Predictions of a model fitted to DFT for possibly hypothetical materials

When the Ho3GaSb7 (100) surface (Pnma, #62) is calculated with an ML model of the study of adsorption in HSE06+D4 (starting from r2SCAN's structures), the hydrogen adsorption energy E_ads at the HSE06-D4 level is -0.13 eV.
When K3MnN3 (C2/m, #12) is calculated with ML-DFT (r2SCAN) (remark: without LO-TO splitting), the top zone-centre optical mode is 916 1/cm.
We ran ML-DFT (r2SCAN) on Au2GaAl6 (Immm) and found that its ħω_p is 5.79 eV.
When CaHfN2 (Cc, #9) is calculated with ML-DFT (r2SCAN), the hole effective mass m_h* is 0.69 m_e.